orthorhombic LiZnAlO3 [No. 36]; ML-HSE06; predicted energy band gap: 4.86 eV
Al0.375Ga0.625P0.6875Sb0.3125/Si0.8125Ge0.1875 on Si0.375Ge0.625(001); ML-HSE06 with spin–orbit coupling (remark: this method failed a lab check); VBO (Al0.375Ga0.625P0.6875Sb0.3125 − Si0.8125Ge0.1875): 0.15 eV
rhombohedral MnYTi3N5 [No. 160], neutral missing N atom (V_{N}), in the nitrogen-rich limit; ML-r2SCAN; ΔEf: 1.72 eV
monoclinic CaH2P4O12 [No. 14]; ML-r2SCAN; electron effective mass m*: 0.55 m_e
Bi(0001)–rock salt-structured CaO(001) interface; ML-r²SCAN+rVV10 with HSE06 band edges; electron Schottky barrier: 3.65 eV
Si0.8125Ge0.0625Sn0.125/Si0.9375Sn0.0625 on Si0.25Ge0.75(001); ML-HSE06 with spin–orbit coupling (remark: this method failed a lab check); VBO (Si0.8125Ge0.0625Sn0.125 − Si0.9375Sn0.0625): 0.10 eV
tetragonal CdSnV2O8 [No. 119]; ML-r2SCAN; mh: 3.3 m_e
hexagonal Ta6Ti3AlS2N13 [No. 187]; ML-r2SCAN; formation energy per atom: -1.34 eV/atom
a-Fe0.89Ti0.03P0.08; ML-r2SCAN (remark: a learned potential made the glass); density ρ: 7.34 g cm⁻³
rhombohedral Ni9H13N5O3 [No. 146]; ML-r²SCAN+rVV10; electron effective mass m*: 2.58 m_e
largely disordered CrHf deposited on amorphous Al2O3, with 7 interfacial O atoms per nm²; ML-r2SCAN (remark: a learned potential made the glass); ideal work of separation with unrelaxed surfaces: 2.93 J m-2
tetragonal Mn4VCdI12 [No. 125]; ML-r²SCAN+U+rVV10; electron effective mass m*: 0.89 m_e
orthorhombic AgNb3O8 [No. 72]; ML-r2SCAN (remark: without LO-TO splitting); highest optical phonon frequency at Γ: 864 cm-1
tetragonal LiScSiO4 [No. 91], neutral missing O atom (V_{O}), in the oxygen-rich limit; ML-r2SCAN; ΔEf: 6.49 eV
Ir(111) on YTaO4(−111) (M′-fergusonite structure); ML-r²SCAN+rVV10 with HSE06 band edges; electron Schottky barrier: 2.41 eV
orthorhombic perovskite BiInO3 [No. 33], substitutional S on the O site (S_{O}); ML-HSE06 (remark: further charges may be stable); E(+1/0) - E_VBM: 0.89 eV